Estimates for ideal, clean interfaces

With ML-predicted r²SCAN+rVV10, we obtain for the sodium bromide (100)/cadmium bromide (0001) [4H polytype] interface a work of separation per unit area of 0.16 J m⁻².

Calculations on the molybdenum mononitride (11-20)/BaMoO3 (110) interface with ML-predicted r²SCAN+rVV10 yield a work of separation per unit area of 1.81 J m⁻².

Calculations on the arsenic (0001)/ruthenium diboride (001) interface with ML-predicted r²SCAN+rVV10 yield a work of separation per unit area of 1.64 J m⁻².

Calculations on rutile-type osmium dioxide (101) covered by thallium (0001) with ML-predicted r²SCAN+rVV10 (remark: this method has passed no lab check, and failed one on pairs that react) yield an interface separation energy of 1.08 J m⁻².

With ML-predicted r²SCAN+rVV10, we obtain for the ZrRu (110)/iron monoboride (001) interface a work of separation per unit area of 3.83 J m⁻².

With ML-predicted r²SCAN+rVV10, we obtain for titanium disilicide (111) (C54 type) covered by copper (001) (remark: this method has passed no lab check, and failed one on pairs that react) an interface separation energy of 2.93 J m⁻².

With ML-predicted r²SCAN+rVV10, we obtain for the LiGa (111)/vanadium (110) interface a work of separation per unit area of 2.62 J m⁻².

With ML-predicted r²SCAN+rVV10, we obtain for Si-terminated A15-type trimolybdenum silicide (110) covered by AgMg (110) (remark: this method has passed no lab check, and failed one on pairs that react) an interface separation energy of 2.12 J m⁻².

Calculations on the potassium (111)/ruthenium (0001) interface with ML-predicted r²SCAN+rVV10 yield a work of separation per unit area of 1.3 J m⁻².

Calculations on the magnesium tantalate (100)/Ca4Bi2O (001) interface with ML-predicted r²SCAN+rVV10 yield a work of separation per unit area of 0.95 J m⁻².

With ML-predicted r²SCAN+rVV10, we obtain for the Co2FeAl (111)/gold (111) interface a work of separation per unit area of 3.13 J m⁻².

With ML-predicted r²SCAN+rVV10, we obtain for the yttrium monoselenide (100)/magnesium (10-11) interface a work of separation per unit area of 0.78 J m⁻².

Calculations on titanium disilicide (010) (C49 type) covered by barium (110) with ML-predicted r²SCAN+rVV10 (remark: this method has passed no lab check, and failed one on pairs that react) yield an interface separation energy of 1.83 J m⁻².

With ML-predicted r²SCAN+rVV10, we obtain for the chromium dioxide (110)/calcium hydride bromide (001) interface (remark: this method failed a lab check: work of separation) a work of separation per unit area of 0.4 J m⁻².

Calculations on the potassium auride oxide (110)/gadolinium tantalate (001) interface with ML-predicted r²SCAN+rVV10 yield a work of separation per unit area of 0.5 J m⁻².

Calculations on the indium (101)/tin selenide (111) (Cmcm) interface with ML-predicted r²SCAN+rVV10 (remark: this method failed a lab check: work of separation) yield a work of separation per unit area of 0.63 J m⁻².